Estimates, from a fitted model

For each compound: ML-estimated bandgap [eV]; ML-estimated formation energy [eV/atom]; ML-estimated volume per atom [Å³]; ML-estimated Debye temperature [K]
Na₂AgSbO₄, 2.5 -1.5 13.2 343
Cu1.222Ga3.1122Ti2.0748Se7.591, 1.0 -0.9 22 234
Eu₀.₉₈Mn₀.₀₂ZrS₃, 1.1 -2.1 22 296
Ge0.38Sn0.62O2 [P42/mnm], 3.9 -2.0 10.8 607
Cu₀.₃₀₄Ag₀.₀₁₆Bi₂S₃, 0.78 -0.34 25 190
Cs₂NaYBr₀.₁₈Cl₅.₈₂ [#225], 6.8 -2.5 31 195
BiTeOs, 0.05 -0.02 23 261
Ba₂SrIn₂O₆ [#139], 3.1 -2.5 16.7 318
CoTa₂O₅.₈₅N₀.₀₉Na₀.₀₁ [#136], 3.1 -2.7 11.4 466
Cd0.9Ga0.13P0.1O0.87, 1.6 -1.4 15.6 289
TbAgSe₂, 1.7 -1.4 25 206
NaTe, 1.1 -0.8 32 170
Ba₂.₄Ca₀.₆Si₂O₇, 6.5 -3.4 15.4 400
Na₄Sn₀.₈₅Ge₀.₁₅Se₄, 2.2 -1.0 27 189
NaSmTe₁.₄S₀.₆, 2.2 -1.7 30 208
Ag₀.₀₀₆Cu₀.₀₂₄As₁.₉₄Te₂.₉₄, 0.68 -0.05 28 179
AsSe1.5S0.5, 1.8 -0.12 26 160
K₂CdBr₄, 4.3 -1.7 34 143
CsInSnSe₄, 2.1 -0.8 34 144
Ga1.28In0.72Se3, 2.2 -0.75 26 218
KP3F10, 7.6 -2.6 16.5 200
AgGa₀.₂In₀.₈Te₂, 1.0 -0.30 32 161
ZnI₁.₄Br₀.₆, 4.3 -0.9 35 127
La₅As₁.₈Si₀.₂S₉Cl₃, 2.9 -1.9 25 260